Within ML-r2SCAN, tungsten containing dissolved iodine at 650 kelvin is found to have a grain boundary segregation free energy of -2.36 eV.
Within ML-r²SCAN, quasi-harmonic to first order, GdTaO4 (C2/c) is found to have a mean linear thermal expansion coefficient at 300 K from r2SCAN of 8.9 ppm/°C.
Within ML-r2SCAN, a-SiO2/a-HfO2 (oxide layer: 75% Rb + 25% Zr) (remark: a learned potential made the glass; this method failed a lab check; the HfO2 is largely crystalline) is found to have a shift in threshold voltage of -1.631 V.
Within ML-HSE06, MgNb3Se6 (P6322) is found to have an estimated band gap of 0.00 eV.
Within ML-r2SCAN, the (001) LaMg9Pt2 surface (I41/amd) is found to have a work function φ of 3.29 eV.
Within ML-r²SCAN+rVV10, the (11-20) PtSeS surface (P3m1) is found to have a specific surface energy of 1.50 J/m^2.
Within ML-r²SCAN+rVV10 with HSE06 band edges, TiAl(101) on a M′-fergusonite-type YTaO4(010) substrate is found to have a barrier height Φ_Bn of 0.96 eV.
glassy HfTiLaOx (Hf:Ti:La = 63:21:16) was studied in ML-r2SCAN (remark: a learned potential made the glass), where its static dielectric constant equals 21.6.
the MgS1−xSex (x = 0.5625)/ZnSe1−xTex (x = 0.9375) heterojunction (substrate: GaAs(001)) was studied in ML-HSE06 + spin-orbit coupling (remark: this method failed a lab check), where its ΔE_v (MgS0.4375Se0.5625 relative to ZnSe0.0625Te0.9375) equals -2.19 eV.
Within ML-PBEsol, CaAuSb (F-43m) is found to have a bulk modulus B of 67 GPa.
the Si1−xGex (x = 0.96875)/Si1−xGex (x = 0.78125) heterojunction (substrate: Ge(110)) was studied in ML-HSE06 + spin-orbit coupling (remark: this method failed a lab check), where its ΔE_c (Si0.21875Ge0.78125 relative to Si0.03125Ge0.96875) equals 0.00 eV.
Within ML-r²SCAN+rVV10 with HSE06 band edges, hexagonal C(0001) on monoclinic AlGa3N4(010) [wurtzite (11-20)] (remark: this method failed a lab check) is found to have a barrier height Φ_Bn of 1.88 eV.
Within ML-r²SCAN with HSE06 band edges, a manganese-for-zirconium substitution in Sr7Zr(BO3)6 (R-3) (remark: further charges may be stable) is found to have a (0/−) CTL above the VBM of 2.12 eV.
Within ML-HSE06, MnZnCr5S10 (I-4m2) is found to have a high-frequency dielectric constant ε_∞ of 7.62.
PtGa2SiS6 (C2/c) was studied in ML-HSE06, where its high-frequency dielectric constant ε_∞ equals 6.28.
BaGeAs8O12F6 (P2/m) was studied in ML-HSE06, where its estimated band gap equals 5.03 eV.